Formula	Symmetry	Case	Functional	Remark	Result
Sc2InSi3BPd5	Cmc21	(110) surface	ML-r2SCAN	-	work function Φ 4.21 eV
P-3m1 SrMg2Sb2(0001) on F-43m ZnS(100), fit 2	-	-	ML-r2SCAN+rVV10	this method failed a lab check	interfacial work of separation 0.93 J/m²
non-crystalline Si0.7Al0.21Y0.09O0.489N0.908	-	-	ML-r2SCAN+rVV10	a learned potential made the glass	mass density ρm 3.20 g/cc
Ge3Se7(31-1) surface	No. 9	-	ML-r2SCAN+rVV10	-	surface formation energy 0.29 J/m²
Ni2In on top of zinc sulfide (001)	-	-	ML-r2SCAN	-	areal energy density of the interface 0.45 J/m²
titanium diselenide/ML tin selenide contact	-	-	ML-r2SCAN+rVV10 with HSE06 band edges	this method failed a lab check	n-type Schottky barrier 1.54 eV
ZnxMg1−xS (x = 0.0625)/MgSe1−xTex (x = 0.0625) heterojunction grown on Ge(110)	-	-	ML-HSE06+SOC	this method failed a lab check	VBO (first layer relative to the second layer) -1.18 eV
YBiGaNbO7	Ima2	-	ML-HSE06	-	predicted Eg 4.14 eV
YAgSn2Se4	P-62m	(10-10) surface, from the bulk band edges	ML-HSE06	-	valence band maximum below the vacuum level 4.90 eV
a-Ti57Ni36P7 (at.%)	-	-	ML-r2SCAN	a learned potential made the glass	mass density ρm 5.94 g/cc
antifluorite potassium sulfide (111)/orthorhombic aluminum tantalate (010) heterostructure, fit 2	-	-	ML-r2SCAN+rVV10 with HSE06 band edges	-	VBO (film relative to the substrate) 1.81 eV
MgAs2	No. 98	carbon-on-arsenic substitution (CAs)	ML-HSE06	further charges may be stable	acceptor ionization energy (0/-) 0.52 eV
HfMn3B2	No. 191	-	ML-r2SCAN	-	direction-averaged coefficient of linear thermal expansion (CLTE) at 300 K 8.0 10⁻⁶/K
non-crystalline As36Sb33Te31 (at.%)	-	-	ML-r2SCAN+rVV10	a learned potential made the glass	mass density ρm 5.70 g/cc
Sr3B2Te6	No. 139	neutral vacant tellurium site (VTe), Te-rich	ML-r2SCAN	-	formation enthalpy 1.72 eV
TiHf5Sb8	I-4	neutral Sb vacancy, Sb-rich	ML-r2SCAN	-	formation enthalpy 1.87 eV
Ca2Zn2O2SeS	No. 156	vacant calcium site (VCa), in the growth that favours it most	ML-r2SCAN with HSE06 band edges	further charges may be stable	formation energy for EF in the middle of the band gap 1.91 eV
TcSrB12	No. 225	-	ML-r2SCAN	-	formation energy -0.20 eV/atom
PbTiO3/K0.5Ag0.5Ta0.75Sb0.25O3 on CaHf0.75Ti0.25O3(001)	-	-	an ML model of a dielectric-dependent hybrid+SOC	this method failed a lab check	VBO (first layer relative to the second layer) 1.16 eV
CdZrTeO6(0001) surface	No. 163	-	ML-r2SCAN	-	valence band maximum below the vacuum level 7.48 eV
germanium/indium phosphide heterojunction grown on InP(001)	-	-	ML-HSE06+SOC	this method failed a lab check	VBO (first layer relative to the second layer) 1.05 eV
YbFe2	Fd-3m	(111) surface	an ML model of the study of adsorption in HSE06 (starting from r2SCAN's structures)	-	E_ads of CO (HSE06) -2.59 eV
ScPd15Cu4	P4/mmm	-	ML-r2SCAN	-	rigidity modulus 50 GPa
Na4MnO4	No. 42	-	ML-r2SCAN	-	rigidity modulus 26.1 GPa